The following values are all machine-learning estimates of the named functional's results, rather than calculations or measurements. Some random noise has been added.

System: the Pd_i–Y_Ge center in α-quartz GeO2; functional: surrogate hybrid DFT (HSE06); association energy (> 0 is attractive) for neutral pair from neutral constituents: 4.9 eV.
If you need the binding energy (separated minus paired, all defects neutral) for the first-neighbour pair formed by a vacancy left by a missing Mo atom and Ni at a site normally held by Mo in monolayer MoSe2, surrogate hybrid DFT (HSE06) gives 1.14 eV.
With the surrogate hybrid DFT (HSE06) functional, the association energy for neutral defects (energy cost of separating the pair) for a H dopant on an O site adjacent to a C interstitial defect in monoclinic ordered Hf0.5Zr0.5O2 (Pc, No. 7, an ordered alloy) works out to 1.2 eV.
For the binding energy of the complex (neutral defects, energy released on pairing) for the Te–Bi complex (Te(N)–Bi(N)) in wurtzite gallium mononitride, the surrogate hybrid DFT (HSE06) value is about 0.1 eV.
In the surrogate hybrid DFT (HSE06) description of an interstitial Cu atom paired with Se-site O in cubic ZnSe, the binding energy (positive if they attract) (between neutral defects) is 0.60 eV.
The surrogate hybrid DFT (HSE06) value of the binding energy (positive if they attract) (between neutral defects) for nickel at the zirconium position adjacent to phosphorus at the oxygen position in monoclinic zirconia is 4.2 eV.
